Estimates for ideal, clean interfaces

Calculations on Pm-3m LaPd3(100) on I4/mcm Ba3TiS5(001) with surrogate r2SCAN+rVV10 (remark: this method failed a lab check: work of separation) yield an ideal work of separation of 1.3 J/m^2. With surrogate r2SCAN+rVV10, we obtain for a hexagonal WB2(0001)/fcc Pt(111) junction an ideal work of separation of 5.81 J/m^2. With surrogate r2SCAN+rVV10, we obtain for Fm-3m ZrC(100) on Pm-3n V3Sb(110) an ideal work of separation of 3.79 J/m^2. Calculations on Fe(110) on PdSi(011) (MnP structure) with surrogate r2SCAN+rVV10 (remark: this method has passed no lab check, and failed one on pairs that react) yield an ideal work of separation of 3.47 J/m^2. Calculations on an AlB2-type YSi2(10-11)/hexagonal Re(0001) junction with surrogate r2SCAN+rVV10 yield an ideal work of separation of 3.6 J/m^2. With surrogate r2SCAN+rVV10, we obtain for I4/mmm TiH2(112) on Pmmn Cu3Al(100) an ideal work of separation of 2.18 J/m^2. Calculations on a tetragonal YSi2(101)/enargite Cu3AsS4(010) junction with surrogate r2SCAN+rVV10 (remark: this method failed a lab check: work of separation) yield an ideal work of separation of 2.35 J/m^2. With surrogate r2SCAN+rVV10, we obtain for P63/mmc Cr2AlC(0001) on I4/mmm NbPd3(112) an ideal work of separation of 5.04 J/m^2. Calculations on a hexagonal Hf5Ge3(10-10)/orthorhombic Nb3B4(001) junction with surrogate r2SCAN+rVV10 yield an ideal work of separation of 4.43 J/m^2. With surrogate r2SCAN+rVV10, we obtain for a tetragonal YB4(110)/cubic NaBr(100) junction (remark: this method failed a lab check: work of separation) an ideal work of separation of 0.84 J/m^2. Calculations on Fm-3m Au(111) on I4/mmm Pa(101) with surrogate r2SCAN+rVV10 yield an ideal work of separation of 3.51 J/m^2. With surrogate r2SCAN+rVV10, we obtain for a tetragonal Zr3Si(110)/scheelite CaWO4(001) junction (remark: this method failed a lab check: work of separation) an ideal work of separation of 2.1 J/m^2. Calculations on a tetragonal Ta2B(101)/B2 HoMg(100) junction with surrogate r2SCAN+rVV10 yield an ideal work of separation of 3.34 J/m^2. With surrogate r2SCAN+rVV10, we obtain for a CsCl-type YbPd(111)/layered LiNbO2(0001) junction (remark: this method failed a lab check: work of separation) an ideal work of separation of 1.17 J/m^2. Calculations on R-3m Bi4Se3(0001) on Pnma SrV2O6(100) with surrogate r2SCAN+rVV10 (remark: this method failed a lab check: work of separation) yield an ideal work of separation of 0.32 J/m^2. Calculations on Pm-3m SrHg(110) on F-43m CdTe(100) with surrogate r2SCAN+rVV10 (remark: this method failed a lab check: work of separation) yield an ideal work of separation of 1.02 J/m^2. Calculations on Fm-3m LaP(100) on P-3m1 CaMg2N2(0001) with surrogate r2SCAN+rVV10 yield an ideal work of separation of 0.89 J/m^2. With surrogate r2SCAN+rVV10, we obtain for a trigonal SiO2(01-11)/orthorhombic Ag2BaSnSe4(001) junction an ideal work of separation of 0.61 J/m^2. With surrogate r2SCAN+rVV10, we obtain for an orthorhombic CaAg(001)/C15 PrMg2(100) junction an ideal work of separation of 1.52 J/m^2. Calculations on a L12 HfIr3(100)/rhombohedral B6P(01-12) junction with surrogate r2SCAN+rVV10 (remark: this method failed a lab check: work of separation) yield an ideal work of separation of 4.52 J/m^2. With surrogate r2SCAN+rVV10, we obtain for P63/mmc Zr2InN(10-10) on P2/c InNbO4(010) (remark: this method failed a lab check: work of separation) an ideal work of separation of 1.87 J/m^2. With surrogate r2SCAN+rVV10, we obtain for a chalcopyrite CuAlTe2(110)/rhombohedral Ca2PI(10-14) junction an ideal work of separation of 0.67 J/m^2. With surrogate r2SCAN+rVV10, we obtain for a monoclinic HfS3(001)/zinc-blende BeTe(110) junction an ideal work of separation of 0.21 J/m^2. Calculations on R-3m PtCoO2(0001) on Fm-3m CoSi2(111) with surrogate r2SCAN+rVV10 yield an ideal work of separation of 5.56 J/m^2.